Estimates, from a fitted model

For each compound: ML-estimated formation enthalpy [eV/atom]; ML-estimated room-temperature thermal conductivity [W m⁻¹ K⁻¹]
NiCs3Br5 -1.6 0.53
H3Pr -0.60 4.58
Cs4LiYCl8 -2.4 0.482
FeS0.8633O0.0267 -0.54 3.41
Ga3K2Cs5Se8 -1.3 0.53
Ge2Bi2O5 -1.5 3.20
Zn3Ba2As2Te2 -1.0 0.93
Al4Ti27N8 -1.0 18.0